Surrogate-model predictions

ML-r2SCAN+rVV10 run on Fm-3m VH2(111) on Fm-3m CsF(100) (remark: this method failed a lab check: work of separation) finished: work of separation = 0.3 J/m²
ML-r2SCAN+rVV10 run on R3̄m boron subarsenide (011̄2) with a P3̄m1 tin disulfide (0001) overlayer finished: work of separation = 1.4 J/m²
ML-r2SCAN+rVV10 run on Fm-3m LaBi(100) on Fm-3m PrN(100) (remark: this method failed a lab check: work of separation) finished: work of separation = 0.8 J/m²
ML-r2SCAN+rVV10 run on I41md TaP(101) on Fm-3m Au(111) finished: work of separation = 2.6 J/m²